Estimated by a model fitted to DFT

formula; method; remark; work of separation [J/m²]
Mg(0001) on top of CuAu(110); estimated r2SCAN+rVV10; -; 2.61
I41/amd Mo2N(001) on P4/mbm Ta3B2(110); estimated r2SCAN+rVV10; -; 4.44
Pna21 ZnSiN2(120) on R-3m LiRhO2(0001); estimated r2SCAN+rVV10; -; 1.31
Ca(111) on top of RuO2(110); estimated r2SCAN+rVV10; this method has passed no lab check, and failed one on pairs that react; 4
HoMg(100) on top of SrPd2(100); estimated r2SCAN+rVV10; -; 2.9
LaSe(100) on top of FeAs2(010); estimated r2SCAN+rVV10; this method failed a lab check: work of separation; 1.47
NbC(100) on top of Ga(111); estimated r2SCAN+rVV10; -; 1.54
Ta2B(001) on top of LaN(100); estimated r2SCAN+rVV10; this method failed a lab check: work of separation; 2.39
Ni2Si(001) on top of La2O2Te(103); estimated r2SCAN+rVV10; this method failed a lab check: work of separation; 1.39
AlSb(111)A on top of Cs2O(0001); estimated r2SCAN+rVV10; -; 0.35
Ni(001) on top of brookite-structured TiO2(001); estimated r2SCAN+rVV10; this method failed a lab check: a work of adhesion's change between two substrates; 1.84
V8N(110) on top of Cu(110); estimated r2SCAN+rVV10; -; 3.87
P63/mmc Zr(10-11) on R-3m Sb2Te3(0001); estimated r2SCAN+rVV10; this method failed a lab check: work of separation; 2.56
NbC(100) on top of TaN(11-20) (P-62m); estimated r2SCAN+rVV10; -; 1.28
I4/m Nb5Se4(100) on P63/mmc PtSn(10-10); estimated r2SCAN+rVV10; -; 0.55
I4/mmm Pt2Si(101) on Ibam SiSe2(110); estimated r2SCAN+rVV10; this method failed a lab check: work of separation; 0.44
C2/c ZrMo2O8(20-1) on P-3m1 MgBr2(0001); estimated r2SCAN+rVV10; -; 0.18
ThN(100) on top of CaTiO3(010); estimated r2SCAN+rVV10; this method failed a lab check: work of separation; 2.01
Pt(111) on top of NbAu2(10-11); estimated r2SCAN+rVV10; -; 3.97
Ti2C(110) on top of PdCoO2(01-12); estimated r2SCAN+rVV10; -; 3.78
Na(100) on top of Ti(0001); estimated r2SCAN+rVV10; -; 1.16
BaAg2(011) on top of PtCoO2(01-12); estimated r2SCAN+rVV10; -; 1.63
Sb(01-15) on top of Nb3Te4(10-10); estimated r2SCAN+rVV10; -; 0.76
VP(10-10) on top of SrGa4(112); estimated r2SCAN+rVV10; -; 1.64
ZrRu(111) on top of Ti3SiC2(0001); estimated r2SCAN+rVV10; -; 4.78
Im-3m Li(111) on P63/mmc WS2(0001); estimated r2SCAN+rVV10; this method failed a lab check: work of separation; 1.09
Hf5Si3(0001) on top of PtTe2(0001); estimated r2SCAN+rVV10; -; 2.19
Pt2Si(100) on top of Cu2MgSiS4(010); estimated r2SCAN+rVV10; this method failed a lab check: work of separation; 1.14
TiSi2(001) (Fddd) on top of Y5Si3(0001); estimated r2SCAN+rVV10; -; 2.76
NbB2(0001) on top of ScTe(10-10); estimated r2SCAN+rVV10; -; 1.66
Pt2Si(112) on top of InGaP2(001) [zincblende (100)]; estimated r2SCAN+rVV10; this method failed a lab check: work of separation; 1.71
Hf3Si2(111) on top of KBr(110); estimated r2SCAN+rVV10; this method failed a lab check: work of separation; 0.6